Output of a DFT surrogate (not calculations):

Formula; Symmetry; Theory; Remark; Result
Sn (101) grown on rhombohedral Ga2O3 (0001); -; ML-r2SCAN+rVV10; this method failed a lab check; separation work 0.88 J/m^2
AgGa7In4; P-1; ML-r²SCAN; -; G-modulus 9.9 GPa